ScTb2LiK2Te6 in Cm; ML-r2SCAN+rVV10 shifted to the HSE06 gap (remark: 4f levels left out); predicted onset above band gap 0.905 eV
SrAg2SiSe4 in Ama2; ML-r2SCAN shifted to the HSE06 gap; predicted onset above band gap 0.974 eV
Mg(GeO)4(AsO4)4 in P1; ML-r2SCAN+U shifted to the HSE06 gap; predicted onset above band gap 0.511 eV
O in R-3; ML-r2SCAN+rVV10 shifted to the HSE06 gap; predicted onset above band gap 0.186 eV
ErPoTaO6 in P4_2nm; ML-r2SCAN+U shifted to the HSE06 gap (remark: 4f levels left out); predicted onset above band gap 0.148 eV
AlY2LaSe2S4 in Cmc2_1; ML-r2SCAN+rVV10 shifted to the HSE06 gap; predicted onset above band gap 0.462 eV
UKCs2Cl6 in Fm-3m; ML-r2SCAN+U+rVV10 shifted to the HSE06 gap; predicted onset above band gap 0.057 eV
W3Y2O12 in Pbcn; ML-r2SCAN shifted to the HSE06 gap; predicted onset above band gap 0.097 eV